ML estimates for materials that may not exist (not calculations):

- Li8TaO6 in P-1, No. 2: ML-DFT (r2SCAN) shear modulus 64 GPa
- Cu2CdGeSe4 in I-42m, interstitial H: an ML model of the study of a defect (r2SCAN, against HSE06's band edges) (remark: further charges may be stable) defect's formation energy in mid-gap, under the growth that favours it 1.53 eV
- Hf3Mo2O in C2/m, No. 12: ML-DFT (r2SCAN) phonon-limited resistivity at 300 K 45.1 μΩ cm
- MoMnFe in Imma, No. 74, (011)-oriented surface: ML-RPBE adsorption energy of H by RPBE -0.70 eV
- La2Th3SiPtBr in P4/mmm, No. 123: ML-DFT-PBEsol estimated band gap 0.00 eV
- Mn2MoF6 in P42/mnm, at 300 K: ML-r2SCAN+U isotopically pure lattice thermal conductivity 5.2 W/(m K)
- Hf(0001)/CaTiO3(100) interface: ML-r2SCAN+rVV10 with HSE06 band edges electron barrier -0.02 eV
- SrTa2Sb2O9 in I4/mmm, (110) surface: ML-DFT (r2SCAN) ionization energy 6.40 eV
- K0.5Na0.5Ta0.25Nb0.75O3/SrTixGe1−xO3 (x = 0.75), (001) orientation, at the in-plane lattice constant of SrTiO3: an ML model of a dielectric-dependent hybrid + spin-orbit coupling (remark: this method failed a lab check) electron barrier from the first layer into the second 0.60 eV
- ZrCu3 in Pmmn: ML-DFT (r2SCAN) estimated band gap 0.00 eV
- Al4Si in I4/m, No. 87, (110)-oriented surface: ML-DFT (r2SCAN) work function 4.19 eV
- Fr2LiTlBr6 in P-3m1, No. 164: ML-r2SCAN+rVV10 formation energy -1.44 eV per atom